compound  symmetry  method  ρ0 × λ [×10⁻¹⁶ Ω m²]
YCu5Mg7  Imm2, #44  ML-r2SCAN  15
Ta2VSe2Te4  P-6, #174  ML-r2SCAN+rVV10  66